Crystal & Symmetry & Functional & Minimum direct energy gap less the fundamental gap with the dielectric-dependent hybrid DD-r²SCANH [eV] \\
\hline
SnGe$_2$O$_6$ & C2 & ML-DD-r2SCANH with spin-orbit coupling & 0.069 \\
Zr$_3$Ni$_3$As$_4$ & I$\bar{4}$3d & ML-DD-r2SCANH with spin-orbit coupling & 0.055 \\